Wherever a method is named below, the value is a machine-learned estimate of what it would give, not a calculation or measurement. Some random noise has been added.

Modelling the Sc (0001)/B-ended ZrB2 (0001) (aluminium diboride type) stack with a sheet density of 3.3e14 N atoms per cm² between the layers (remark: this method has passed no lab check, and failed one on pairs that react) with ML-predicted r2SCAN+rVV10, one finds that the separation energy per unit area (after relaxation, impurity kept on the side that minimizes the energy) is 6.6 J/m².
Note on In (101) in contact with Ta2O5 (111) (B-type pentoxide type) across an interface containing 11.0 atoms/nm² of F (remark: this method failed a lab check: a work of adhesion's change between two substrates): relaxed work of separation (impurity left on the energetically preferred surface) with ML-predicted r2SCAN+rVV10 is about 1.0 J/m².
Q: What is the ML-predicted r2SCAN meta-GGA relaxed work of adhesion for Ru (0001) bonded to TiO2 (110) (rutile structure) with N at an areal density of 11.8 nm^-2 in between (remark: not checked against measurements)? A: 0.10 J/m².
Going by ML-predicted r2SCAN meta-GGA, the relaxed work of adhesion for the Ag (111)-on-ZrN (001) (rock salt type) interface carrying N at a dose of 1.4e15 cm^-2 (remark: not checked against measurements) should be 0.36 J/m².
Evaluating the relaxed separation work (lower of the values for leaving the impurity on the film or on the substrate) for the W (110)/YAlO3 (010) (orthorhombic perovskite type) boundary decorated with a sheet density of 9.1e14 F atoms per cm² (remark: this method failed a lab check: a work of adhesion's change between two substrates) with ML-predicted r2SCAN+rVV10 gives 2.9 J/m².
The short answer is that the ML-predicted r2SCAN meta-GGA relaxed film-substrate work of separation for an overlayer of In (101) on N-ended TaN (0001) (tungsten carbide structure) with 4.5 atoms/nm² of Cl at the buried interface (remark: not checked against measurements) is 1.07 J/m².
With exchange and correlation described by ML-predicted r2SCAN meta-GGA, the relaxed separation work for B-ended ScB2 (11-21) (aluminium diboride type) covered first with 2.4e14 atoms/cm² of B and then with Ru (0001) (remark: not checked against measurements) is about 4.78 J/m².
ML-predicted r2SCAN+rVV10 | the Pt (111)/HfO2 (101) (tetragonal zirconia structure) junction incorporating a sheet density of 2.2e14 C atoms per cm² (remark: this method failed a lab check: a work of adhesion's change between two substrates) | relaxed separation work | 1.33 J/m²
For a system consisting of the Pb (111)/ZrO2 (-111) (baddeleyite structure) interface with Ti at an areal density of 12.8 nm^-2 (remark: not checked against measurements), the ML-predicted r2SCAN meta-GGA relaxed separation work (lower of the values for leaving the impurity on the film or on the substrate) is about 2.0 J/m².
When the Sn (100)/MoB2 (10-14) (rhombohedral MoB2 type) interface after the addition of F at an areal density of 8.6 nm^-2 (remark: this method has passed no lab check, and failed one on pairs that react) is treated with ML-predicted r2SCAN+rVV10, the work of separation (relaxed separated slabs minus the joined interface, per unit area, with the impurity on its preferred side) is 0.8 J/m².
Question: For the Bi (0001)/Al-ended V2AlC (0001) (211 MAX type) stack with a sheet density of 2.6e14 Cr atoms per cm² between the layers (remark: this method has passed no lab check, and failed one on pairs that react), what is the relaxed separation work in ML-predicted r2SCAN+rVV10? Answer: 1.2 J/m².
According to ML-predicted r2SCAN meta-GGA, the work of separation (relaxed, with the impurity staying on whichever surface gives the lower energy) for Pd (001) on ZrO2 (-111) (baddeleyite structure) with 5.6 H atoms per square nanometre between them (remark: not checked against measurements) equals 0.8 J/m².
The relaxed separation energy per unit area for Zn (0001) in contact with C-ended WC (0001) (tungsten carbide type) across an interface containing F at a coverage of 2/3 ML (remark: this method has passed no lab check, and failed one on pairs that react), according to ML-predicted r2SCAN+rVV10, is about 1.7 J/m².
Note on Bi (0001) in contact with NiSi2 (110) (fluorite type) across an interface containing H impurities at 1.2e15 cm⁻² (remark: not checked against measurements): impurity-modified work of separation with ML-predicted r2SCAN meta-GGA is about 0.1 J/m².
Based on ML-predicted r2SCAN+rVV10, the impurity-modified work of separation for the Cu (111)/MoO2 (100) (tugarinovite type) stack with 8.5e14 atoms/cm² of Cl between the layers (remark: this method has passed no lab check, and failed one on pairs that react) is estimated at 0.9 J/m².
This section concerns the Ta (110)/MoSi-ended Mo3Si (001) (A15 type) stack with a sheet density of 5.3e14 C atoms per cm² between the layers (remark: not checked against measurements), whose interfacial work of separation in ML-predicted r2SCAN meta-GGA is 3.4 J/m².
